Surrogate-model predictions for real and hypothetical materials:

| formula | symmetry | case | method | remark | result |
|---|---|---|---|---|---|
| BaCo3O12Ra2Si3 | Cc | - | ML-r²SCAN+U | - | single-crystal elastic constant C66 32 GPa |
| Be2MgP4SnSr | P2_1 | - | ML-r²SCAN+rVV10 and r²SCAN | - | hole polaron effective mass 0.5 mₑ |
| FHoSe | P4/nmm | at 300 K | ML-DFT (r2SCAN) | - | median group speed of heat-conducting phonon modes 2.2 km s⁻¹ |
| Cs3O3PSe | P2_1/m | - | ML-r²SCAN shifted to the HSE06 gap | - | estimated absorption onset relative to the band gap 0.29 eV |
| In4Si4Sr3 | Immm | - | ML-DFT (r2SCAN) | - | maximum plasma frequency 4.0 eV |
| La2Nb6Ge4Mo2Pd3Rh | P4mm | - | ML-DFT (r2SCAN) | - | imaginary part of the interband dielectric function at 2 eV 26 |
| HfI4 | Cmmm | - | ML-hybrid DFT (HSE06) | - | birefringence 0.23 |
| BP (110) [F-43m]/FeAl3Si2 (001) [Pbcn] interface | - | - | ML-r²SCAN+rVV10 | - | shortest interfacial contact distance 2.1 Å |
| cubic perovskite MgO3Ti | - | - | ML-DFT (r2SCAN) | - | single-crystal elastic constant C44 87 GPa |
| Ho2H20C19N18O6 | Pm | - | ML-r²SCAN+rVV10 | 4f levels left out | band-gap shift per unit pressure -57 meV/GPa |
| AgNi2Sc | P4/mmm | - | ML-DFT (r2SCAN) | - | density of states at the Fermi energy 0.18 per eV per atom |
| Au5ZrAg4 | P4/mmm | - | ML-DFT (r2SCAN) | - | single-crystal elastic constant C66 33 GPa |